Estimates, from a fitted model

# ML-estimated bandgap [eV]; ML-estimated Debye temperature θ_D [kelvin]; ML-estimated highest optical phonon frequency [cm⁻¹]
CsLuHgS3 (Cmcm), 3.1, 170, 332
Cu2.94Pt0.06Bi6S10I, 0.71, 200, 308
RbH2I2.85Cl0.15O9, 4.1, 220, 1498
K2Gd2Mo2Se3S5, 1.4, 210, 407
Mo3SnO8, 1.1, 530, 795
Rb2BiBr6, 2.4, 120, 187
K2GeO2, 3.3, 290, 664
Cu2MnGe0.92Si0.08S4, 2.3, 310, 436
YAg3SeO4F4, 3.0, 210, 837
Rb0.03Na0.97I (Fm-3m), 5.8, 160, 124
Rb0.55Ga0.46Ge0.54S2, 3.2, 220, 458
La10Y8O27, 5.6, 430, 597
EuTbTlTe2.97O0.03, 1.2, 150, 156
Zr0.98Co0.02S2, 1.8, 270, 332
Co2ZnGe0.34Si0.66Se4, 1.2, 250, 423
Zn4As3, 0.9, 270, 257
LiY0.95Sc0.05W2O8, 4.4, 360, 933
BaZrTe0.31Se2.69 (Pnma), 1.0, 220, 265
BaCrSeF, 1.5, 260, 300
Hg3Ag2S2Cl4, 2.5, 130, 367
ZnY2TeS3 (P1), 2.0, 260, 345
DyV2As0.3Bi0.7O8, 2.7, 370, 932
Mg0.95Zn0.05O, 7.3, 900, 528
KCoSe2, 1.0, 220, 281
RbNaTe, 2.6, 170, 157
Cs3I0.85Cl0.15O5, 3.4, 170, 803
Ag3.5Li3.5PS6, 2.6, 250, 545
Ba2YSe4, 1.7, 200, 229
GaSe0.95Te0.05, 2.0, 210, 306
Sr4As3O8Cl, 3.9, 310, 811
Cu2CdGeS0.5Se3.5, 1.4, 240, 339
Zr2ZnAg2F14, 2.4, 270, 648